# Surrogate-model predictions for possibly hypothetical materials (not simulated directly)

We ran ML-r2SCAN+rVV10 on PdSeO3 (P21/m, no. 11) and found that its hole density of states mass is 2.70 m_e.
We ran ML-r2SCAN on Na3Bi(BO3)2 (P21/c, no. 14) and found that its hole density of states mass is 8.4 m_e.
We ran ML-r2SCAN+U+rVV10 on Tl2SeCl6 (I4/mmm) and found that its hole density of states mass is 7.6 m_e.
We ran ML-r2SCAN+rVV10 on C8H40N4O16Sb4 (P21/c) and found that its hole density of states mass is 9.2 m_e.
We ran ML-r2SCAN on K4Ru2OF10 (I4/mmm, no. 139) and found that its hole density of states mass is 15.1 m_e.
We ran ML-r2SCAN+rVV10 on NH4CeO2 (P21/c) and found that its hole density of states mass is 21.3 m_e.
We ran ML-r2SCAN+rVV10 on SrN (Pbca, no. 61) and found that its hole density of states mass is 5.0 m_e.
We ran ML-r2SCAN on Ba3MgO4 (I4/mmm, no. 139) and found that its hole density of states mass is 3.27 m_e.
When Nd3CuSnS7 (P63, no. 173) is calculated with ML-r2SCAN, the hole density of states mass is 2.32 m_e.
We ran ML-r2SCAN on Ag5Hf2F13 (C2/m, no. 12) and found that its hole density of states mass is 16.7 m_e.
When Al4SnS4 (Pa-3, no. 205) is calculated with ML-r2SCAN+rVV10, the hole density of states mass is 5.8 m_e.
We ran ML-r2SCAN on CaSnNp2O8 (Cmmm, no. 65) and found that its hole density of states mass is 7.3 m_e.
When Nd5O4(TeO3)2Br3 (R3m, no. 160) is calculated with ML-r2SCAN, the hole density of states mass is 7.6 m_e.
When Li2Ga2TeS3 (C2, no. 5) is calculated with ML-r2SCAN, the hole density of states mass is 1.27 m_e.
We ran ML-r2SCAN+U on NiTeO2 (P1, no. 1) and found that its hole density of states mass is 2.98 m_e.
When Cs2NaLiZn4Br12 (Cmcm, no. 63) is calculated with ML-r2SCAN+rVV10, the hole density of states mass is 4.0 m_e.
We ran ML-r2SCAN+rVV10 on TlNa2PuF8 (P2/m, no. 10) and found that its hole density of states mass is 13.5 m_e.
We ran ML-r2SCAN+rVV10 on ZrTe2Se6 (C2/m, no. 12) and found that its hole density of states mass is 0.89 m_e.
When Na2ZnTiSe4 (I-42m) is calculated with ML-r2SCAN+rVV10, the hole density of states mass is 2.19 m_e.
We ran ML-r2SCAN+U on AgNiFeSnO5 (Cmc21, no. 36) and found that its hole density of states mass is 7.0 m_e.
When Sr2ZrO4 (Pbam) is calculated with ML-r2SCAN, the hole density of states mass is 4.2 m_e.
We ran ML-r2SCAN+rVV10 on CsTl2AsBr6 (P21/m, no. 11) and found that its hole density of states mass is 3.91 m_e.
We ran ML-r2SCAN on BaY2Cu2O7 (I41/amd, no. 141) and found that its hole density of states mass is 3.48 m_e.
We ran ML-r2SCAN on BaAgP (P63/mmc, no. 194) and found that its hole density of states mass is 0.40 m_e.